Machine-learning estimates, not calculations

Crystal & Case & Method & Migration energy [eV] \\
\hline
SiC & interstitially diffusing Cu carrying total charge +2, 4H & ML-r2SCAN & 1.78 \\